Estimates for ideal, clean interfaces

We ran ML-predicted r2SCAN+rVV10 on P6/mmm TaB2(10-11) on I4/mmm TaNi2(112) and found that its work of separation is 4.4 J/m2.

When cubic RhSi(110) on top of hexagonal close-packed Lu(10-10) is calculated with ML-predicted r2SCAN+rVV10, the work of separation is 3.4 J/m2.

We ran ML-predicted r2SCAN+rVV10 on tetragonal Ti₂N(210) on top of B2 NdHg(111) and found that its work of separation is 2.5 J/m2.

We ran ML-predicted r2SCAN+rVV10 on orthorhombic TiGe₂(111) on top of trigonal Ti₂O(0001) and found that its work of separation is 3.7 J/m2.

When rhombohedral LaAlO₃(01-12) on top of orthorhombic SiS₂(010) is calculated with ML-predicted r2SCAN+rVV10, the work of separation is 0.3 J/m2.

When a Pt(001) coating on NiGe(111) (MnP structure) is calculated with ML-predicted r2SCAN+rVV10 (remark: this method has passed no lab check, and failed one on pairs that react), the work of separation is 4 J/m2.

When P21/c Ba2Bi2O5(100) on Fm-3m KCl(110) is calculated with ML-predicted r2SCAN+rVV10, the work of separation is 0.5 J/m2.

We ran ML-predicted r2SCAN+rVV10 on hexagonal Nb₂GaC(0001) on top of tetragonal Ti₅Se₄(110) and found that its work of separation is 2.4 J/m2.

When Pnnm RuSb2(101) on Pnma BaBr2(100) is calculated with ML-predicted r2SCAN+rVV10, the work of separation is 0.6 J/m2.

We ran ML-predicted r2SCAN+rVV10 on tetragonal Ba₂Nb₅O₉(001) on top of monoclinic ZrTe₃(001) and found that its work of separation is 1.2 J/m2.

When tetragonal TiH₂(101) on top of cubic SrZrO₃(100) is calculated with ML-predicted r2SCAN+rVV10 (remark: this method failed a lab check: work of separation), the work of separation is 1.2 J/m2.

We ran ML-predicted r2SCAN+rVV10 on face-centered cubic Pt(100) on top of hexagonal Ta₂AlC(0001) and found that its work of separation is 7 J/m2.

When cubic ZrN(100) on top of orthorhombic SrCO₃(101) is calculated with ML-predicted r2SCAN+rVV10 (remark: this method failed a lab check: work of separation), the work of separation is 0.9 J/m2.

When P6/mmm YGa2(10-11) on P-3m1 Ta2C(0001) is calculated with ML-predicted r2SCAN+rVV10, the work of separation is 3.6 J/m2.

We ran ML-predicted r2SCAN+rVV10 on CsCl-type TiRe(100) on top of hexagonal WS₂(0001) (remark: this method failed a lab check: work of separation) and found that its work of separation is 1.6 J/m2.

We ran ML-predicted r2SCAN+rVV10 on body-centered cubic Mo(110) on top of cubic LaRu₂(110) and found that its work of separation is 4.5 J/m2.

We ran ML-predicted r2SCAN+rVV10 on rhombohedral PdCoO₂(0001) on top of chalcopyrite CuBS₂(103) (remark: this method failed a lab check: work of separation) and found that its work of separation is 2.3 J/m2.

We ran ML-predicted r2SCAN+rVV10 on tetragonal ZrSiS(001) on top of ε-ZnO₂H₂(001) (remark: this method failed a lab check: work of separation) and found that its work of separation is 0.8 J/m2.

We ran ML-predicted r2SCAN+rVV10 on trigonal Co₂AlSi₂(0001) on top of tetragonal PbTiO₃(100) (remark: this method failed a lab check: work of separation) and found that its work of separation is 1.2 J/m2.

When Pm-3m LuMg(110) on Immm K2PtS2(001) is calculated with ML-predicted r2SCAN+rVV10 (remark: this method failed a lab check: work of separation), the work of separation is 0.7 J/m2.

When P63/mmc Mg(10-11) on Cmc21 WP2(021) is calculated with ML-predicted r2SCAN+rVV10, the work of separation is 2 J/m2.

When bixbyite Dy₂O₃(110) on top of inverse perovskite K₃AuO(110) is calculated with ML-predicted r2SCAN+rVV10, the work of separation is 0.9 J/m2.

We ran ML-predicted r2SCAN+rVV10 on hexagonal AlN(0001)A on top of hexagonal NaO(0001) and found that its work of separation is 1.8 J/m2.

We ran ML-predicted r2SCAN+rVV10 on D8m W₅Si₃(100) on top of hexagonal YSi₂(11-20) and found that its work of separation is 2.2 J/m2.

When cubic CuI(110) on top of tetragonal AgLaOS(001) is calculated with ML-predicted r2SCAN+rVV10, the work of separation is 0.7 J/m2.

We ran ML-predicted r2SCAN+rVV10 on γ-Ni(100) on top of trigonal TiTe₂(0001) and found that its work of separation is 1.7 J/m2.

When hexagonal NbN(10-10) on top of tetragonal ZnGa₂Te₄(100) is calculated with ML-predicted r2SCAN+rVV10 (remark: this method failed a lab check: work of separation), the work of separation is 0.3 J/m2.

We ran ML-predicted r2SCAN+rVV10 on rhombohedral LiPb(01-12) on top of cubic Ir₃Ge₇(110) and found that its work of separation is 1.6 J/m2.

We ran ML-predicted r2SCAN+rVV10 on Pb(111) on HfSi(111) (FeB structure) (remark: this method has passed no lab check, and failed one on pairs that react) and found that its work of separation is 1.4 J/m2.

When α-Ti₃SiC₂(0001) on top of rhombohedral RbTbSe₂(0001) is calculated with ML-predicted r2SCAN+rVV10 (remark: this method failed a lab check: work of separation), the work of separation is 0.6 J/m2.

We ran ML-predicted r2SCAN+rVV10 on rhombohedral Ni₃S₂(01-12) on top of GdFeO3-type SrRuO₃(010) and found that its work of separation is 2.6 J/m2.

We ran ML-predicted r2SCAN+rVV10 on fcc Cu(111) on top of cubic AuZn(110) and found that its work of separation is 3 J/m2.